Using GaCr₄NaS₈? Its ML-estimated melting point is 1504 K.
Among its properties, Ir₂Al has an ML-estimated T_m of 2054 K.
The room-temperature ML-estimated melting point T_m of Pb₀.₁₇Cd₀.₈₃F₂ comes to 1161 K.